| Compound | Space group | Method | Spin polarization of the current [%] |
|---|---|---|---|
| AuC2In2TaU2 | P4/mmm, No. 123 | ML-DFT-r2SCAN | -29 |
| HfFe4As4 | P-3m1 | ML-r²SCAN+rVV10 | 22 |
| CoGa11Hf | C2/m, No. 12 | ML-DFT-r2SCAN | 3 |
| IrMn5 | Cmmm, No. 65 | ML-DFT-r2SCAN | -5 |
| Ag3Hf3Ni2 | P-62m, No. 189 | ML-DFT-r2SCAN | 2 |
| CrHfP5 | P4/mmm, No. 123 | ML-DFT-r2SCAN | -17 |
| Mn3Rh | R-3m, No. 166 | ML-DFT-r2SCAN | 7 |
| Ga2NiPt5 | Pbam, No. 55 | ML-DFT-r2SCAN | 3 |
| As2Mn3Si6Sn6 | P4/mmm, No. 123 | ML-DFT-r2SCAN | 8 |
| AlS6Se2V3 | Pmm2, No. 25 | ML-r²SCAN+rVV10 | 49 |
| Co4CrNi5 | P4/mmm, No. 123 | ML-DFT-r2SCAN | 33 |
| In6Ru5 | Immm, No. 71 | ML-DFT-r2SCAN | 10 |
| Rh6FeIn2 | P-3 | ML-DFT-r2SCAN | 22 |
| GaLa2Ni16 | R3m, No. 160 | ML-DFT-r2SCAN | 54 |
| In2CoC4 | P-1 | ML-DFT-r2SCAN | 14 |
| GaMnPt3 | P21/m, No. 11 | ML-DFT-r2SCAN | 33 |